Output of a DFT surrogate for known or invented materials.

According to ML-HSE06, a (10-11)-oriented surface of ZnSnO<sub>3</sub> (R-3, rhombohedral) (from the bulk band edges) has an E<sub>vac</sub> − E<sub>VBM</sub> of 8.9 eV.